orthorhombic Mo3V3Ti2Cs7O23 [Pmn21]
functional: ML-r2SCAN meta-GGA
shear modulus: 16.6 GPa

amorphous 75.8SiO2·13Al2O3·11.2Ta2O5
functional: ML-r2SCAN meta-GGA
remark: a learned potential made the glass
predicted gap with tail states: 3.81 eV

Tl(0001) on NaTaO3(010) (orthorhombic perovskite structure)
functional: ML-r2SCAN+rVV10
remark: this method failed a lab check
work of separation: 0.40 J/m²

I-43d Bi4Ge3O12(100) on F-43m SiGe(110)
functional: ML-r2SCAN+rVV10 with HSE06 band edges
valence offset (film less substrate): -2.64 eV

cubic AlAg4La [F-43m]
functional: ML-r2SCAN meta-GGA
bulk modulus: 86 GPa

silicon(100)/silver indium sulfide (101) junction
functional: ML-r2SCAN+rVV10 with HSE06 band edges
valence offset (film less substrate): 0.75 eV

tetragonal Ag4Ga4Tl2S11 [I-4]
functional: ML-r2SCAN+rVV10
mean lattice thermal conductivity with one isotope of each element at 300 K by the Boltzmann equation in r2SCAN: 0.61 W/(m K)

PdTiF8 [Pmn21]
functional: ML-r2SCAN+rVV10
formation energy: -2.48 eV/atom